Learned estimates of DFT results for possibly hypothetical materials

Calculations on the Na self-interstitial in sodium tantalum oxide (Na7TaO6) (space group R3) with ML-r²SCAN with HSE06 band edges (remark: further charges may be stable) yield a (+/0) thermodynamic transition level above the valence band edge of 4.15 eV. Calculations on amorphous Zn0.78In0.14Mg0.08O1.07 with ML-r²SCAN+rVV10 (remark: a learned potential made the glass) yield a modulus of elasticity of 95 GPa. Calculations on a crystalline Zn electrode on a-Al2O3 with ML-r²SCAN (remark: a learned potential made the glass; this method failed a lab check) yield an effective work function of the metal on the dielectric of 4.03 eV. With ML-r²SCAN, we obtain for AgRhGeS4 (space group Imma) (300 K) an isotopically pure lattice thermal conductivity of 5.1 W/mK. With ML-r²SCAN+U, we obtain for GeAs2O5 (space group P2_1) an estimated band-gap energy of 3.97 eV. With ML-r²SCAN, we obtain for the (001) facet of GdCo2Au2 intermetallic (space group I4/mmm) a work function φ of 4.32 eV. Calculations on cubic ZnS (110) grown on tetragonal TaRu (101), fit 4 with ML-r²SCAN+rVV10 (remark: this method failed a lab check) yield a separation work of 2.13 J m-2. Calculations on rubidium cerium uranium sulfide (Rb2Ce2US6) (space group C2/m) with ML-r²SCANh yield a low-frequency dielectric constant of 10.7. With ML-r²SCAN with HSE06 band edges, we obtain for LaRu2/Ge (110) (remark: this method failed a lab check) a Schottky barrier to the conduction band of 0.63 eV. Calculations on the (001) facet of silver antimony sulfide (space group C2/c) (from the bulk band edges) with ML-r²SCAN yield a VBM depth below vacuum of 5.41 eV. Calculations on Pa2Ir6B (space group Fm-3m) with ML-r²SCAN yield a bulk elastic modulus of 272 GPa. Calculations on amorphous SiO2/HfO2 with an oxide layer of 75% Mo and 25% Pb with ML-r²SCAN (remark: a learned potential made the glass; this method failed a lab check; the HfO2 is largely crystalline) yield a change in threshold voltage of -0.473 V. With ML-r²SCAN, we obtain for GaNi4B (space group P63/mmc) a mean linear CTE at 300 K of 11.4 ×10⁻⁶ K⁻¹. Calculations on the a-Ti0.8Zn0.2O1.8/GaN heterojunction with ML-r²SCAN with hybrid band edges (remark: a learned potential made the glass; this method failed a lab check) yield a conduction band offset (CBO, barrier for electrons) of 0.77 eV. With ML-r²SCAN, we obtain for chromium silicide (Cr5Si) (space group Cmmm) a modulus of rigidity of 117 GPa. With ML-r²SCAN+rVV10, we obtain for P-31m SrSb2O6(10-12) on P4mm PbTiO3(100) (remark: this method failed a lab check) a separation work of 1.46 J m-2.